# Output of a DFT surrogate for known or invented materials

We ran ML-r²SCAN on a (112) slab of MnIr3Al4 [Pmmm] and found that its surface energy per unit area is 1.88 J m⁻².
We ran ML-r²SCAN on a (201) slab of MnP3 [Pnma] and found that its surface energy per unit area is 0.99 J m⁻².
When a (001) slab of Ru2HfSb [P4/mmm] is calculated with ML-r²SCAN, the surface energy per unit area is 0.74 J m⁻².
When a (122) slab of Mn11Si5 [Amm2] is calculated with ML-r²SCAN, the surface energy per unit area is 1.66 J m⁻².